Predictions of a model fitted to DFT for possibly hypothetical materials (not calculations)

ML-r2SCAN+rVV10 predicts that RbAuNb2TeS3 (P3m1) has a modulus of elasticity in shear of 31.7 GPa.

ML-r2SCAN+U predicts that CaAc2Mn2NiO10 (C2/c) has a modulus of elasticity in shear of 61 GPa.